Estimates for ideal, clean interfaces

Task: estimate the surrogate r2SCAN+rVV10 result for antifluorite Na2O(111) grown on rhombohedral RbLuO2(0001).
Answer: work of separation (WoS) 0.45 J m-2

Q: What does surrogate r2SCAN+rVV10 give for B1 NaH(100) grown on orthorhombic AlGaN2(100) [wurtzite (11-20)]?
A: The work of separation (WoS) is 0.87 J m-2.

Q: What does surrogate r2SCAN+rVV10 give for Ni(111) on GeO2(0001) (quartz structure) (remark: this method failed a lab check: a work of adhesion's change between two substrates)?
A: The interfacial cleavage energy is 0.48 J m-2.

Task: estimate the surrogate r2SCAN+rVV10 result for Fm-3m La(111) on P63/mmc Dy(10-11).
Answer: work of separation (WoS) 1.91 J m-2